Estimates for ideal, clean interfaces

With ML-r2SCAN+rVV10, we obtain for rhombohedral Ni3Se2(11-20) deposited on SiC(111)A [F-43m] (remark: this method failed a lab check: work of separation) a work of separation of 3.67 J/m². Calculations on cubic TiIr3(110) deposited on orthorhombic ZrSi(010) with ML-r2SCAN+rVV10 yield a work of separation of 4.75 J/m². Calculations on trigonal IrGe4(10-10) deposited on H-phase Ti2AlN(0001) with ML-r2SCAN+rVV10 yield a work of separation of 3.99 J/m². With ML-r2SCAN+rVV10, we obtain for Pmn21 TaIrTe4(001) on Im-3m Na(110) a work of separation of 0.87 J/m². With ML-r2SCAN+rVV10, we obtain for hexagonal LaGa2(10-11) deposited on trigonal La2O3(0001) (remark: this method failed a lab check: work of separation) a work of separation of 0.94 J/m². Calculations on tetragonal CuAl2(110) deposited on cubic PbS(100) with ML-r2SCAN+rVV10 (remark: this method failed a lab check: work of separation) yield a work of separation of 1.04 J/m². Calculations on face-centered cubic Ni(100) deposited on NaCl-type NdTe(100) with ML-r2SCAN+rVV10 yield a work of separation of 2.47 J/m². Calculations on a film of Na(110) on Sc-terminated ScB2(0001) with ML-r2SCAN+rVV10 (remark: this method has passed no lab check, and failed one on pairs that react) yield a work of separation of 1.09 J/m². Calculations on trigonal TiSe2(0001) deposited on anti-ThCr2Si2-type Gd2BiO2(101) with ML-r2SCAN+rVV10 yield a work of separation of 0.91 J/m². Calculations on cubic GaSb(110) deposited on SiO2(100) [I-42d] with ML-r2SCAN+rVV10 yield a work of separation of 1.43 J/m². With ML-r2SCAN+rVV10, we obtain for tetragonal MoO2(101) deposited on hexagonal perovskite Ba5Ta4O15(0001) (remark: this method failed a lab check: work of separation) a work of separation of 0.66 J/m². With ML-r2SCAN+rVV10, we obtain for cubic HfW2(111) deposited on cubic Fe4N(100) a work of separation of 5.42 J/m².